Neural-network predictions for real and hypothetical materials (not calculations).

Task: estimate the ML-r2SCAN with HSE06 band edges result for the ZnO(000-1)/TaNi2 interface (remark: this method failed a lab check).
Answer: electron barrier 0.22 eV